Within ML-r²SCAN, cubic CdS₄Y₂ in Fd3̄m, no. 227 (absolute temperature 300 K) is found to have a lattice thermal conductivity without isotope scattering of 6.1 W/(m K).
Within ML-r²SCAN, monoclinic As₇Si₈Sn in P2/m, no. 10 (temperature: 300) is found to have a r2SCAN-BTE orientationally averaged lattice thermal conductivity at room temperature in the isotopically pure limit of 15.2 W/(m K).
orthorhombic Hg₃O₇Sr₄ in Immm, no. 71 (absolute temperature 300 K) was studied in ML-r²SCAN, where its lattice thermal conductivity without isotope scattering equals 4.0 W/(m K).
Within ML-r2SCAN+U, triclinic CdCoF₁₂Ni₄ in P1̄, no. 2 (absolute temperature 300 K) is found to have a lattice thermal conductivity without isotope scattering of 5.4 W/(m K).
Within ML-r²SCAN, cubic O₇Pd₂Y₂ in Fd3̄m, no. 227 is found to have a r2SCAN-BTE orientationally averaged lattice thermal conductivity at room temperature in the isotopically pure limit of 15.2 W/(m K).
Within ML-r²SCAN, MgTiN2 in Pmmn (at 300 K) is found to have a lattice thermal conductivity without isotope scattering of 14.4 W/(m K).
triclinic AsCl₂PS₂ in P1̄, no. 2 (absolute temperature 300 K) was studied in ML-r2SCAN+rVV10, where its lattice thermal conductivity without isotope scattering equals 0.74 W/(m K).
Within ML-r²SCAN, rhombohedral AsCdInS in R3m, no. 160 (absolute temperature 300 K) is found to have a lattice thermal conductivity without isotope scattering of 13.2 W/(m K).
trigonal CaO₁₂Sc₆Sr₂ in P3̄m1, no. 164 (absolute temperature 300 K) was studied in ML-r²SCAN, where its lattice thermal conductivity without isotope scattering equals 4.9 W/(m K).
trigonal K₂O₈P₂U in P3̄, no. 147 (absolute temperature 300 K) was studied in ML-r2SCAN+U, where its lattice thermal conductivity without isotope scattering equals 1.22 W/(m K).
monoclinic Cl₈CuInKLi in C2/c, no. 15 was studied in ML-r2SCAN+rVV10, where its r2SCAN-BTE orientationally averaged lattice thermal conductivity at room temperature in the isotopically pure limit equals 0.69 W/(m K).
monoclinic BeGe₂MgO₆ in C2/c, no. 15 (absolute temperature 300 K) was studied in ML-r²SCAN, where its lattice thermal conductivity without isotope scattering equals 10.3 W/(m K).
Within ML-r²SCAN, tetragonal F₂Ga₂O₅Ra₃ in I4/mmm, no. 139 (absolute temperature 300 K) is found to have a lattice thermal conductivity without isotope scattering of 2.97 W/(m K).
Ir3AuIn2Ga2Te8 in P2 was studied in ML-r2SCAN+rVV10, where its r2SCAN-BTE orientationally averaged lattice thermal conductivity at room temperature in the isotopically pure limit equals 1.53 W/(m K).
cubic Ba₂O₆RhTa in Fm3̄m, no. 225 (absolute temperature 300 K) was studied in ML-r²SCAN, where its lattice thermal conductivity without isotope scattering equals 10.4 W/(m K).
Within ML-r2SCAN+rVV10, rhombohedral Ag₃CsDy₂Te₅ in R3, no. 146 (absolute temperature 300 K) is found to have a lattice thermal conductivity without isotope scattering of 0.53 W/(m K).
HgB2SiSb4 in Cc (temperature: 300) was studied in ML-r²SCAN, where its r2SCAN-BTE orientationally averaged lattice thermal conductivity at room temperature in the isotopically pure limit equals 5.5 W/(m K).
Within ML-r2SCAN+rVV10, trigonal SeTe₄ in P3₁21, no. 152 is found to have a r2SCAN-BTE orientationally averaged lattice thermal conductivity at room temperature in the isotopically pure limit of 1.18 W/(m K).
monoclinic MoO₉Sr₄YZn in P2₁, no. 4 was studied in ML-r²SCAN, where its r2SCAN-BTE orientationally averaged lattice thermal conductivity at room temperature in the isotopically pure limit equals 1.82 W/(m K).
Within ML-r2SCAN+rVV10, monoclinic GeTe₄Y₂ in C2/m, no. 12 is found to have a r2SCAN-BTE orientationally averaged lattice thermal conductivity at room temperature in the isotopically pure limit of 0.87 W/(m K).
tetragonal AgAlCd₂Te₄ in I4̄2m, no. 121 was studied in ML-r2SCAN+rVV10, where its r2SCAN-BTE orientationally averaged lattice thermal conductivity at room temperature in the isotopically pure limit equals 2.06 W/(m K).
Within ML-r²SCAN, orthorhombic Al₂Cs₆F₁₅Tl in P2₁2₁2₁, no. 19 (absolute temperature 300 K) is found to have a lattice thermal conductivity without isotope scattering of 0.43 W/(m K).
Within ML-r2SCAN+U, orthorhombic GaIn₃Mg₃O₁₂V₂ in Fmmm, no. 69 (absolute temperature 300 K) is found to have a lattice thermal conductivity without isotope scattering of 11.2 W/(m K).
monoclinic ordered SiTe₀.₅Se₁.₅ in Cm, no. 8 (absolute temperature 300 K) was studied in ML-r2SCAN+rVV10, where its lattice thermal conductivity without isotope scattering equals 2.44 W/(m K).